Neural-network predictions for real and hypothetical materials:

ML-r2SCAN run on amorphous SiO2/HfO2 interface modified by an oxide layer of 75 at.% Gd and 25 at.% Ce on a cation basis (remark: a learned potential made the glass; this method failed a lab check; the HfO2 is largely crystalline) finished: ΔV_th = -0.478 V
ML-r²SCAN+rVV10 run on BiScGe2Te6 (R3) finished: predicted VBM–CBM gap = 1.03 eV
ML-r2SCAN run on crystalline IrNi on amorphous SiO2 (remark: a learned potential made the glass; this method failed a lab check) finished: effective work function of the metal on the dielectric = 4.96 eV
ML-r²SCAN with HSE06 band edges run on strontium dialuminate (C2/c), Cl dopant on an O site (remark: further charges may be stable) finished: (0/-) acceptor level above the valence band = 5.12 eV
ML-r²SCAN+U run on Mn12Be3CuSb6O31 (Cc) finished: hole effective mass = 12.7 m0
ML-HSE06 run on Ba4RhNBr2 (P2/m) finished: predicted VBM–CBM gap = 1.13 eV
ML-GW (G₀W₀@HSE06) run on CsAg2VSe3S (Ama2) finished: predicted VBM–CBM gap = 2.23 eV
ML-r2SCAN run on Be3Sn9Po3SeS8 (Pnma), (100)-oriented surface finished: IP = 4.83 eV
ML-r²SCAN, from the Fermi surface run on Pt5ZnP (P4/mmm) finished: average unscreened plasma frequency = 4.49 eV
ML-HSE06 run on Ba2HgO3 (C2/c), Hg vacancy defect (remark: further charges may be stable) finished: (+/0) donor level above the valence band = 0.91 eV
ML-r2SCAN run on Re3Nb on amorphous Al2O3 (remark: a learned potential made the glass; this method failed a lab check) finished: effective work function of the metal on the dielectric = 4.05 eV
ML-r²SCAN+rVV10 with HSE06 band edges run on Co(0001) on Si2N2O(010) (sinoite structure) finished: E_c − E_F at the interface = 4.12 eV
ML-r2SCAN run on WIr/AlGaSb2(110) interface finished: interface energy E_int = 0.85 J/m^2
ML-HSE06 run on SrAgP (P6_3/mmc), Si dopant on a P site (remark: further charges may be stable) finished: (0/-) acceptor level above the valence band = 0.00 eV
ML-HSE06 with spin–orbit coupling run on In0.125Ga0.875As0.9375P0.0625/In0.625Al0.0625Ga0.3125As on GaAs(001) (remark: this method failed a lab check) finished: valence band offset of In0.125Ga0.875As0.9375P0.0625 with respect to In0.625Al0.0625Ga0.3125As = -0.17 eV
ML-r²SCAN+rVV10 run on FeAgBi16Pd6 (Cm) finished: incompressibility = 67 GPa
ML-r2SCAN run on Pt6PbSn (Fm-3m) finished: E_form = -0.24 eV atom⁻¹
ML-r2SCAN run on crystalline RuCr/a-ZrO2, interfacial oxygen 4.5 nm⁻² (remark: a learned potential made the glass) finished: W_sep (unrelaxed) = 2.57 J/m^2
ML-r²SCAN+rVV10 run on Ca2ZnN2(001) [I4/mmm] covered by La(0001) [P6_3/mmc] (remark: this method failed a lab check) finished: ideal work of separation (W_sep) = 1.45 J/m^2
ML-r2SCAN run on Nb8SnRh23 (P4/mmm) finished: incompressibility = 270 GPa
ML-r2SCAN run on Zr3Fe/CdS(000-1) interface finished: interface energy E_int = -1.56 J/m^2
an ML model of a dielectric-dependent hybrid with spin–orbit coupling run on CaxPb1−xSnO3 (x = 0.5)–LaGaxSc1−xO3 (x = 0.75) heterointerface, (001) orientation, at the in-plane lattice constant of NdBiO3 (remark: this method failed a lab check) finished: valence band offset of Ca0.5Pb0.5SnO3 with respect to LaGa0.75Sc0.25O3 = 0.58 eV
ML-r²SCAN+rVV10 run on Ga57As12Te31 glass (at.%) (remark: a learned potential made the glass) finished: Young's modulus = 49.4 GPa
an ML model of a learned potential run on Ga41Al17Ge8S34 glass (at.%) finished: ρ_mass = 3.65 g/cc
ML-r²SCAN+rVV10 on a learned potential's paths run on CdSe (F-43m), Se migration by the vacancy mechanism, charge: -2, path: the easiest finished: E_mig = 1.14 eV
ML-r2SCAN run on Hf5MnSb2 (I4/mcm) finished: E_form = -0.46 eV atom⁻¹
ML-r²SCAN+rVV10 run on Ge21Sb33Se46 glass (at.%) (remark: a learned potential made the glass) finished: mass density ρ_m = 5.17 g/cc
ML-r²SCAN+rVV10 run on (GeO2)0.652(MgO)0.278(Al2O3)0.07 glass (remark: a learned potential made the glass) finished: mass density ρ_m = 3.99 g/cc
ML-r²SCAN with HSE06's shift run on Ge36Te31S33 glass (at.%) (remark: a learned potential made the glass; this method failed a lab check) finished: predicted Tauc gap energy E_T = 0.84 eV
ML-HSE06 with spin–orbit coupling run on Al0.4375Ga0.5625N/In0.125Al0.75Ga0.125N on AlN(0001) (remark: this method failed a lab check) finished: conduction band offset of In0.125Al0.75Ga0.125N with respect to Al0.4375Ga0.5625N = -0.13 eV
ML-HSE06 run on MnSeO4·H2O (C2/c), (111) surface, from the bulk band edges finished: IP = 7.41 eV
ML-r²SCANh run on Zn3BeSe4 (I-42m) finished: E_form = -0.91 eV atom⁻¹